Machine-learning estimates (not first-principles results):

With ML-HSE, we obtain for rhombohedral RaCa8Sb6 (R-3) an estimated bandgap energy of 1.63 eV.
With ML-HSE, we obtain for orthorhombic Sb5O7F (Pnn2) an estimated bandgap energy of 3.68 eV.
Calculations on CuV2Si21O48 (C2) with ML-HSE yield an estimated bandgap energy of 3.54 eV.
Calculations on orthorhombic Zr3Se4 (Cmmm) with ML-HSE yield an estimated bandgap energy of 0.00 eV.
With ML-HSE, we obtain for monoclinic C10H14N4S2 (P2_1/c) an estimated bandgap energy of 4.18 eV.
Calculations on Zn6Cd3SnGe2S12 (P212121) with ML-HSE yield an estimated bandgap energy of 2.04 eV.
Calculations on Sc2NbO5F (Pca21) with ML-HSE yield an estimated bandgap energy of 5.14 eV.
With ML-HSE, we obtain for orthorhombic Ag3Sb (Pmmn) an estimated bandgap energy of 0.00 eV.
Calculations on monoclinic Na9Ca2CdBr6Cl9 (Cm) with ML-DD-r2SCANH with spin-orbit coupling yield an estimated bandgap energy of 6.86 eV.
With ML-HSE, we obtain for trigonal WAs2S2 (P3m1) an estimated bandgap energy of 1.03 eV.
With ML-HSE, we obtain for Sr2CaBi2 (Ibam) an estimated bandgap energy of 1.03 eV.
Calculations on monoclinic In(OH)2Cl (P2_1/m) with ML-HSE yield an estimated bandgap energy of 4.39 eV.
Calculations on Th9Si6P5N15 (Amm2) with ML-HSE yield an estimated bandgap energy of 1.47 eV.
Calculations on monoclinic Sn3P2S8 (C2) with an ML model of an optimally tuned hybrid with spin-orbit coupling yield an estimated bandgap energy of 2.59 eV.
Calculations on CaLaAgSe2S (Pmn21) with ML-HSE yield an estimated bandgap energy of 2.20 eV.
Calculations on monoclinic Ba5Au4S (Cm) with ML-HSE yield an estimated bandgap energy of 0.00 eV.
Calculations on Ba8ZnSn7O16 (Cm) with ML-HSE yield an estimated bandgap energy of 1.85 eV.
Calculations on triclinic GaO3 (P1) with ML-HSE yield an estimated bandgap energy of 3.73 eV.
With ML-HSE06+D3, we obtain for CsCdAuS2 (Cmme) an estimated bandgap energy of 3.01 eV.
Calculations on C26H34N8NiO6S2 (P-1) with ML-HSE yield an estimated bandgap energy of 3.56 eV.
Calculations on orthorhombic Rb8Li8Sc3SbO24 (Ama2) with ML-HSE yield an estimated bandgap energy of 4.45 eV.
With ML-HSE, we obtain for orthorhombic SrYTi2Pd2S6 (Cmcm) an estimated bandgap energy of 0.00 eV.
Calculations on tetragonal BaIn2O4 (I4_1/a) with ML-HSE yield an estimated bandgap energy of 3.17 eV.
With an ML model of an optimally tuned hybrid with spin-orbit coupling, we obtain for K6CuSiAs7S15 (P1) an estimated bandgap energy of 3.12 eV.
With ML-DD-r2SCANH with spin-orbit coupling, we obtain for cubic RhAsSi (P2_13) an estimated bandgap energy of 0.52 eV.
Calculations on monoclinic Y2SiO5 (C2/c) with ML-HSE yield an estimated bandgap energy of 6.46 eV.
Calculations on monoclinic Ba2CaWO6 (P2_1/c) with ML-HSE yield an estimated bandgap energy of 4.39 eV.
With ML-HSE, we obtain for triclinic Mn9(VO4)8 (P-1) an estimated bandgap energy of 1.64 eV.
Calculations on tetragonal Ag2BeSnTe4 (I-4) with ML-GW (G₀W₀@HSE06) yield an estimated bandgap energy of 1.27 eV.
With ML-HSE, we obtain for tetragonal La5GeSe4 (I4/m) an estimated bandgap energy of 0.00 eV.
Calculations on Sb10P9AuO42 (Pnma) with ML-HSE yield an estimated bandgap energy of 2.69 eV.
With ML-HSE, we obtain for trigonal IrSe2F (P3m1) an estimated bandgap energy of 2.01 eV.